Task: estimate the ML-RPBE result for the (100) face of cubic Pt2Ag3Ni2Co3La10 (space group No. 215).
Answer: RPBE ΔE_ads(*O) -2.37 eV